| Crystal | Space group | Case | Theory | Remark | Change in total magnetic moment [Bohr magnetons] |
|---|---|---|---|---|---|
| MgNb₂O₆ | #60 | neutral O-site vacancy, O-rich growth conditions | ML-r2SCAN+U | - | 0.00 |
| EuHgNi | P63mc | neutral Ni vacancy, Ni-rich | ML-DFT (r2SCAN) | - | 0.51 |
| Mo₃PbO₁₁ | #130 | neutral O-site vacancy, O-rich growth conditions | ML-DFT (r2SCAN) | - | 0.00 |
| NiGeO₃ | #148 | neutral O-site vacancy, O-rich growth conditions | ML-DFT (r2SCAN) | - | 0.00 |
| GaSiS₃ | #160 | neutral Ga-site vacancy, Ga-rich growth conditions | ML-r2SCAN+rVV10 | - | 0.57 |
| SrGa2O6 | P-31m | neutral Sr vacancy, Sr-rich | ML-DFT (r2SCAN) | - | 1.19 |
| Sr₂PtTe | #225 | neutral Te-site vacancy, Te-rich growth conditions | ML-DFT (r2SCAN) | - | -0.01 |
| Cs₃MgBr₅ | #140 | neutral Br-site vacancy, Br-rich growth conditions | ML-r2SCAN+U+rVV10 | - | 0.97 |
| B4GeO8 | C2/m | neutral O vacancy, O-rich | ML-DFT (r2SCAN) | - | 0.00 |
| C₂₀H₁₂ZnN₂O₄ | #15 | neutral H-site vacancy, H-rich growth conditions | ML-r2SCAN+rVV10 | - | 0.99 |
| LiCa₃Zn₃SiAs₆ | #2 | neutral As-site vacancy, As-rich growth conditions | ML-DFT (r2SCAN) | - | 0.37 |
| HfV₃C₄ | #221 | neutral Hf-site vacancy, Hf-rich growth conditions | ML-DFT (r2SCAN) | - | 0.01 |
| NaRuF6 | P-1 | neutral Ru vacancy, Ru-rich | ML-DFT (r2SCAN) | - | 1.56 |
| HGaO₂ | #62 | neutral Ga-site vacancy, Ga-rich growth conditions | ML-DFT (r2SCAN) | - | 1.04 |
| Mg(NO₃)₂ | #31 | neutral N-site vacancy, N-rich growth conditions | ML-DFT (r2SCAN) | - | 1.01 |
| NbBSi | #62 | neutral Nb-site vacancy, Nb-rich growth conditions | ML-DFT (r2SCAN) | - | 0.00 |
| SbGe₂ | #58 | neutral Ge-site vacancy, Ge-rich growth conditions | ML-DFT (r2SCAN) | - | 0.00 |
| SrMn₃P₂ | #12 | neutral Mn-site vacancy, Mn-rich growth conditions | ML-DFT (r2SCAN) | - | 4.00 |
| In2Si2O7 | Fd-3m | neutral Si vacancy, Si-rich | ML-DFT (r2SCAN) | - | 0.08 |
| SrNiV₂O₇ | #14 | neutral vanadium-site vacancy, V-rich growth conditions | ML-r2SCAN+U | - | 0.90 |
| AgPrSe₂ | #122 | neutral Pr-site vacancy, Pr-rich growth conditions | ML-DFT (r2SCAN) | 4f moments left out | 0.99 |
| CaNb₂N₄ | #63 | neutral Nb-site vacancy, Nb-rich growth conditions | ML-DFT (r2SCAN) | - | 0.85 |
| MgTiGeO₅ | #14 | neutral Ge-site vacancy, Ge-rich growth conditions | ML-DFT (r2SCAN) | - | 0.00 |
| ThFe₄Co | #187 | neutral Fe-site vacancy, Fe-rich growth conditions | ML-DFT (r2SCAN) | - | -2.61 |
| antiperovskite Ni₃GaC | - | neutral Ni-site vacancy, Ni-rich growth conditions | ML-DFT (r2SCAN) | - | 0.00 |
| Rh₂NiSb | #63 | neutral Rh-site vacancy, Rh-rich growth conditions | ML-DFT (r2SCAN) | - | -0.17 |
| In₈W₇Se₁₄S₈ | #174 | neutral Se-site vacancy, Se-rich growth conditions | ML-DFT (r2SCAN) | - | 0.00 |
| La₄MgRu | #216 | neutral Mg-site vacancy, Mg-rich growth conditions | ML-DFT (r2SCAN) | - | 0.00 |
| Na₂SO₄-II | - | neutral O-site vacancy, O-rich growth conditions | ML-DFT (r2SCAN) | - | -0.01 |
| CoAu₂ | #227 | neutral Co-site vacancy, Co-rich growth conditions | ML-DFT (r2SCAN) | - | 1.22 |
| Cs₂AcPuO₆ | #225 | neutral O-site vacancy, O-rich growth conditions | ML-DFT (r2SCAN) | - | 1.63 |
| Zn₂AsN₃ | #36 | neutral N-site vacancy, N-rich growth conditions | ML-DFT (r2SCAN) | - | 0.95 |